ML-r2SCAN gives Ru in hcp Co at 400 K a grain boundary segregation free energy of -0.2 eV.
ML-r2SCAN predicts that molybdenum in palladium at 550 K has a grain boundary segregation free energy of -0.2 eV.
ML-r2SCAN predicts that germanium in nickel at 450 K has a grain boundary segregation free energy of -0.4 eV.
ML-r2SCAN gives zirconium in aluminum at 400 K a grain boundary segregation free energy of -0.5 eV.